Throughout this document, values are a machine-learned model's estimates of what the named functional would produce, not calculations or measurements. Some random noise has been added.

Result for the vacancy-centred Al3GeV cluster in diamond cubic silicon (remark: all defects neutral), ML-predicted HSE level, cumulative binding energy: about 4.2 eV.
Estimated vacancy-dopant cluster binding energy (amount by which the neutral cluster lies below all its isolated neutral parts) for a vacancy decorated with one Se and one N on adjacent substitutional sites in diamond-cubic germanium (ML-predicted HSE): 4.1 eV.
At the ML-predicted r²SCAN+rVV10 level, the relaxed separation work for Sn(100) in contact with W2C(111) (ζ-Fe2N type) across an interface containing a sheet density of 7.1e14 H atoms per cm² (remark: this method has passed no lab check, and failed one on pairs that react) is 1.6 J/m^2.
With the ML-predicted HSE functional, the Eb (positive means attraction) for neutral pair from neutral constituents for the manganese–chlorine complex (Mn_i–Cl_i) in corundum (Al2O3) works out to 5.5 eV.
ML-predicted r²SCAN segregation energy (minimum dopant energy over interface sites minus its energy within the semiconductor) for Ge occupying one Si site at the buried interface of ScPd2Ga-covered Si(001) (remark: an idealized interface): 0.0 eV.
The ML-predicted r²SCAN number for the segregation energy of interstitial S at an interface site in the WSi2/Si(001) stack (remark: an idealized interface) is -2.8 eV.
If ML-predicted HSE is used for a complex of a bromine atom occupying a tellurium lattice site and a nitrogen atom occupying a tellurium lattice site in cadmium(II) telluride, the resulting binding energy of the complex for neutral pair from neutral constituents (energy released on pairing) is 1.8 eV.
The short answer is that the ML-predicted HSE stepwise interstitial binding energy for the Mo interstitial added to a single Mg3V defect in diamond cubic silicon (remark: all defects neutral) is 2.5 eV.
Property: interstitial-to-cluster binding energy; system: the N3V cluster in diamond-cubic Ge after capturing an interstitial Zr atom (remark: all defects neutral); ML-predicted HSE value: about 4.2 eV.
Next is the Pd interstitial neighboring the S interstitial in zinc blende BN, where ML-predicted HSE puts the binding energy of the complex (neutral pair from neutral constituents, energy cost of separating the pair) at 5.3 eV.
Using ML-predicted HSE, we find that the pairing energy (neutral pair from neutral constituents, positive if bound) for interstitial Ag next to interstitial Na in 4H-SiC (P63mc) is 2.1 eV.
We consider Br on O's site next to Te on O's site in MgO (Fm-3m), for which the ML-predicted HSE complex binding energy (energy released on pairing) for neutral pair from neutral constituents is -0.02 eV.
For the a-SiO2/SiGe3(001) interface with a single Fe interstitial (remark: an idealized interface; a learned potential made the glass), the segregation energy (minimum dopant energy over interface sites minus its energy within the semiconductor) at the ML-predicted r²SCAN level of theory is about -1.23 eV.
Density functional theory with ML-predicted r²SCAN puts the segregation energy (energy change on moving the dopant from inside the semiconductor to its most stable interface site) for F at an interstitial site at the PdGe/Si(001) interface (remark: an idealized interface) at -0.7 eV.
The ML-predicted r²SCAN data give the relaxed separation work for the W(110)/NaF(001) (rock salt type) interface after the addition of 6.0e14 C atoms per square centimetre (remark: not checked against measurements) as about 0.23 J/m^2.
ML-predicted HSE | α-germanium containing an extra Nb atom between lattice sites attached to a vacancy decorated with four Be on adjacent substitutional sites (remark: all defects neutral) | interstitial-to-cluster binding energy | 2.47 eV
